Estimates for ideal, clean interfaces

formula & functional & remark & work per unit area to separate the interface into two free surfaces [J m⁻²] \\
\hline
cubic RhSi(111) grown on hexagonal GaN(0001)A & ML-predicted r²SCAN+rVV10 & this method failed a lab check: work of separation & 4.38 \\